Estimates for ideal, clean interfaces

formula & theory & remark & W$_{sep}$ [J m⁻²] \\
\hline
Pnma antimony selenide (100) with a P4/mbm V$_3$B$_2$(110) overlayer & estimated r2SCAN+rVV10 & this method failed a lab check: work of separation & 3.08 \\